Estimates for ideal, clean interfaces

## KErTe2(0001)/AlP(111)B
ML-estimated r²SCAN+rVV10 results
work of separation: 0.3 J/m²

## KCl(100)/Ar(111)
ML-estimated r²SCAN+rVV10 results
work of separation: 0.1 J/m²

## MgF2(100)/cubic ZnS(110)
ML-estimated r²SCAN+rVV10 results
work of separation: 0.3 J/m²

## Cmcm Nb2B3(010) on R-3c TeO3(0001)
ML-estimated r²SCAN+rVV10 results
remark: this method failed a lab check: work of separation
work of separation: 5.7 J/m²